Approximate values: calculated results with some random noise added.

Estimated unrelaxed work of separation for a film of MoPb on HfSiO₄ (remark: a learned potential made the glass) (approximate r²SCAN): about 0.22 J/m².
Within the approximate HSE06 + spin-orbit coupling approximation, the shift of the electron barrier for Al for Si in plane 2 (site 4, with 2 Co and 3 Si as neighbours) at a contact of amorphous Co0.50Si0.50 on Si, sample 1 takes the value 0.11 eV.
If approximate r²SCAN is used for vanadium migration by the vacancy mechanism in Ni (Fm-3m, fcc, on Ni's site, paired with a vacancy of Ni), the resulting activation energy of diffusion is about 2.90 eV.
The short answer is that the approximate r2SCAN+rVV10 with HSE06 band edges conduction offset (film less substrate) for the BaSb₂O₆(101̄2)/Bi₂TeO₆(010) interface is about 0.76 eV.
The predicted unrelaxed work of separation for monolayer MoS2 on Pd(111), using approximate r2SCAN+rVV10, is about 2.20 J/m².
As for Li on Al's site next to Li on Al's site in wurtzite AlN (P63mc) (remark: Li_Al–Li_Al(-4) may not be converged; Li_Al–Li_Al can rearrange into a lower defect), the binding energy (positive if they attract) (Fermi level at the conduction band's bottom) with approximate HSE comes out at about -2.06 eV.
With the approximate r²SCAN functional, the migration barrier (in all three dimensions) for Ru migration by the interstitial mechanism in AlAs (F-43m, zinc-blende, charge 0, unpaired electrons: 2) works out to about 1.52 eV.
For the metastable transition level above valence band (0/-1) of the (Oᵢ–Si_Y) defect complex in cubic yttrium sesquioxide (remark: the host may rearrange around Si_Y–O_i(0)), approximate r²SCAN yields about 0.76 eV.
For the (Fᵢ–Ca_Zr) defect complex in monoclinic zirconium(IV) oxide (P2₁/c, monoclinic) (remark: Ca_Zr–F_i(-1) can rearrange into a lower defect; the host may rearrange around Ca_Zr–F_i(-1); Ca_Zr–F_i can rearrange into a lower defect; the host may rearrange around Ca_Zr(0); the host may rearrange around F_i(0); F_i can rearrange into a lower defect), the approximate HSE binding energy (positive if they attract) (between neutral defects) is about 0.70 eV.
For a TaMoN/GaAs(100) Schottky junction (remark: this method failed its lab check), the electron barrier at the approximate r2SCAN with HSE06 band edges level of theory is 0.5 eV.
The entry for YSb(100) on top of SrGeO₃(101̄) (remark: this method failed a lab check: work of separation) records the approximate r2SCAN+rVV10 work of separation as about 1.03 J/m².
The binding energy (positive if they attract) (S_O(0) + v_Si(-2) → S_O–v_Si(-2)) obtained with approximate r²SCAN for the (V_Si–S_O) defect complex in α-quartz silicon(IV) oxide (remark: the host may rearrange around v_Si(-2)) is about 4.41 eV.
We report the approximate HSE binding energy (positive if they attract) (between neutral defects) for the (V_Se–Li_Zn) defect complex in zinc monoselenide (ZnSe) as about 1.68 eV.
